Surrogate-model predictions

According to surrogate HSE06, P at a site normally held by O and Ge occupying one Ga site side by side in β-Ga2O3 (space group C2/m) (remark: shallow levels aren't counted) has a transition level above valence band (+4/+2) of 1.38 eV.
At the ML-predicted HSE06 level, the Ti_Ga-V_O pair in InGaZnO4 (space group P2/m) (an ordered alloy) shows a complex binding energy with E_F at the conduction band's bottom of -0.27 eV.
According to surrogate HSE06, a complex of a phosphorus atom occupying a gallium site and silicon at a gallium site in zinc-blende GaAs (remark: shallow levels aren't counted) has a ε(+3/+1) referenced to the valence band edge of 0.49 eV.
At the ML-estimated HSE06 level, Lu occupying one In site and substitutional Zr on the In site side by side in bixbyite In2O3 (space group Ia-3) shows a binding energy in the neutral charge state of 0.06 eV.
According to ML-predicted HSE06, Ge interstitial [0] in bixbyite Sc2O3 has a migration energy of 1.07 eV.
According to ML-estimated HSE06, the 1NN complex of a single Ti atom replacing Ge with an empty O lattice site in alpha-quartz GeO2 has a binding energy (positive if they attract) (between neutral defects) of -0.41 eV.
According to ML-HSE06, Al at a Zr site next to Cd in place of one Zr atom in monoclinic ZrO2 (space group P21/c) has a pair binding energy at total charge +1 of 1.34 eV.
At the estimated HSE06 level, C at an Al site next to substitutional Y on the Al sublattice in wurtzite AlN (space group P63mc) (remark: shallow levels aren't counted) shows a +2/+1 charge-state transition energy above the VBM of 0.44 eV.